Estimated by a model fitted to DFT

crystal & functional & work of separation [J/m²] \\
\hline
Pm-3m TiIr3(110) on Cmcm Fe3Al2Si4(021) & estimated r²SCAN+rVV10 & 4.84 \\